formula  theory  remark  static relative permittivity εr
amorphous W0.4Te0.29Sn0.24Al0.07O2.365  ML-DFT (r2SCAN)  a learned potential made the glass  13.8
amorphous Si0.94Ge0.06OxNy (N/(N+O) = 0.4)  ML-DFT (r2SCAN)  a learned potential made the glass  5.79
amorphous B40Al36Si24 oxide  ML-DFT (r2SCAN)  a learned potential made the glass  4.84
amorphous La38Si35Zr27 oxide  ML-DFT (r2SCAN)  a learned potential made the glass  16.5
amorphous Si0.69K0.16Mg0.15O1.61  ML-DFT (r2SCAN)  a learned potential made the glass  5.42
amorphous As29Ge14Te57  ML-DFT (r2SCAN)  a learned potential made the glass  22.4
amorphous B0.43Ti0.42Si0.08Ba0.07O1.715  ML-DFT (r2SCAN)  a learned potential made the glass  11.5
amorphous Zr0.83La0.12Si0.05O1.94  ML-DFT (r2SCAN)  a learned potential made the glass  23.1